# Predictions of a model fitted to DFT

Calculations on a film of tetragonal Bi2O2Se(101) on trigonal GeO2(10-10), lattice match 3 with ML-r2SCAN+rVV10 with HSE06 band edges yield a barrier height for holes going from Bi2O2Se to GeO2 of 2.7 eV. With ML-r2SCAN+rVV10 with HSE06 band edges, we obtain for a film of monoclinic TiS3(001) on rhombohedral TeO3(01-12) a barrier height for holes going from TiS3 to TeO3 of 2.6 eV. With ML-r2SCAN+rVV10 with HSE06 band edges, we obtain for a film of rhombohedral Th3N4(0001) on hexagonal WSe2(0001) a barrier height for holes going from Th3N4 to WSe2 of 0.3 eV. With ML-r2SCAN+rVV10 with HSE06 band edges, we obtain for a film of tetragonal TmOI(001) on tetragonal AlGaAs2(001) [zincblende (100)] (remark: 4f levels left out) a barrier height for holes going from TmOI to AlGaAs2 of -2.0 eV. Calculations on a film of tetragonal Cu2HgGeS4(110) on cubic ZnCr2O4(111) with ML-r2SCAN+rVV10 with HSE06 band edges yield a barrier height for holes going from Cu2HgGeS4 to ZnCr2O4 of 1.1 eV. Calculations on a film of cubic AgI(111)B on cubic CaF2(111), lattice match 2 with ML-r2SCAN+rVV10 with HSE06 band edges yield a barrier height for holes going from AgI to CaF2 of 3.8 eV. Calculations on Fm-3m RbF(100) on P-3m1 Ac2O3(01-11) with ML-r2SCAN+rVV10 with HSE06 band edges yield a barrier height for holes going from RbF to Ac2O3 of -3.3 eV. Calculations on a film of tetragonal AlGaAs2(100) [zincblende (110)] on orthorhombic ScAlN2(010) [wurtzite (10-10)] with ML-r2SCAN+rVV10 with HSE06 band edges yield a barrier height for holes going from AlGaAs2 to ScAlN2 of 1.8 eV. Calculations on a film of monoclinic As2Se3(010) on cubic BaS(100) with ML-r2SCAN+rVV10 with HSE06 band edges yield a barrier height for holes going from As2Se3 to BaS of -0.1 eV. With ML-r2SCAN+rVV10 with HSE06 band edges, we obtain for a film of orthorhombic RuAs2(010) on tetragonal CsAgO(101), lattice match 2 a barrier height for holes going from RuAs2 to CsAgO of 0.1 eV. With ML-r2SCAN+rVV10 with HSE06 band edges, we obtain for a film of cubic BaTe(100) on cubic SrTiO3(100) a barrier height for holes going from BaTe to SrTiO3 of 2.6 eV. With ML-r2SCAN+rVV10 with HSE06 band edges, we obtain for a film of monoclinic Y2MoO6(100) on trigonal Tm2O2S(0001) (remark: 4f levels left out) a barrier height for holes going from Y2MoO6 to Tm2O2S of -1.0 eV. Calculations on a film of cubic BaO(100) on cubic CrN(100) with ML-r2SCAN+rVV10 with HSE06 band edges yield a barrier height for holes going from BaO to CrN of -1.9 eV. Calculations on a film of cubic BeSe(110) on cubic Ge(100), lattice match 2 with ML-r2SCAN+rVV10 with HSE06 band edges yield a barrier height for holes going from BeSe to Ge of -1.9 eV. With ML-r2SCAN+rVV10 with HSE06 band edges, we obtain for a film of cubic PbTe(110) on cubic Gd2O3(110) (remark: 4f levels left out) a barrier height for holes going from PbTe to Gd2O3 of 2.3 eV. Calculations on a film of trigonal Ge3N4(10-10) on cubic Si(111), lattice match 2 with ML-r2SCAN+rVV10 with HSE06 band edges yield a barrier height for holes going from Ge3N4 to Si of -1.5 eV.